Read every value below as a machine-learned estimate of what the stated method would give, not as a calculation or measurement. Some random noise has been added.

With exchange and correlation described by ML-predicted HSE06, the neutral-state binding energy for Zr occupying one Cd site and Mn at an interstitial site on neighbouring sites in zinc-blende CdTe is 1.72 eV.
With the ML-predicted HSE06 functional, the pair dissociation energy (energy needed to split the neutral pair into isolated neutral defects) for Ru at an interstitial site paired with Ni substituting for Ce at nearest-neighbour distance in fluorite CeO2 works out to about 3.14 eV.
With ML-predicted HSE06, the pairing energy (isolated neutral defects minus neutral pair, positive if bound) for a single Ag interstitial immediately neighbouring the Ta-on-Hf substitution in hafnon, HfSiO4 is about 0.2 eV.
As for interstitial Zn and an extra W atom between lattice sites on neighbouring sites in GaAs (F-43m), the binding energy (energy released when two neutral defects form a neutral pair) with ML-predicted HSE06 comes out at 1.0 eV.
If ML-predicted HSE06 is used for one B atom in place of a host Y atom paired with one S atom in place of a host O atom at nearest-neighbour distance in bixbyite Y2O3, the resulting complex binding energy (sum of the two neutral formation energies minus that of the neutral pair) is 1.4 eV.
For the neutral complex binding energy for the nearest-neighbour pair of Ag substituting for Mg and the Ti_i defect in rock-salt MgO, the ML-predicted HSE06 value is 6.4 eV.
The short answer is that the ML-predicted HSE06 complex binding energy (sum of the two neutral formation energies minus that of the neutral pair) for the Na-on-Ga substitution directly beside a vacancy left by a missing P atom in GaP (F-43m) is about 3.39 eV.
ML-predicted HSE06 predicts the pair dissociation energy (energy needed to split the neutral pair into isolated neutral defects) for θ-Al2O3 with a single La atom replacing Al sitting right next to the Zr interstitial to be about 0.09 eV.
The ML-predicted HSE06 value of the pair binding energy (energy of the isolated neutral defects minus that of the neutral pair) for the Mo interstitial directly beside the Br-on-S substitution in bulk 2H-MoS2 is 0.44 eV.
The value we adopt for the ML-predicted HSE06 defect-pair binding energy (all species neutral, positive for attraction) of a vacant Mo site directly beside the Al adatom in monolayer MoS2 is about 5.5 eV.
Based on ML-predicted HSE06, the binding energy (separated minus paired, all defects neutral) for Cr on the Al sublattice as a nearest neighbour of P substituting for As in AlAs (F-43m) is estimated at about 0.4 eV.
In the case of the nearest-neighbour configuration of interstitial O and one Ta atom in an interstitial position in bulk 2H-WS2, the neutral-state binding energy from ML-predicted HSE06 is about 2.0 eV.
Evaluating the pairwise binding energy for a pair of adjacent defects in rutile GeO2 comprising Sb occupying one O site and one Se atom in place of a host O atom (remark: all defects neutral) with ML-predicted HSE06 gives -0.24 eV.
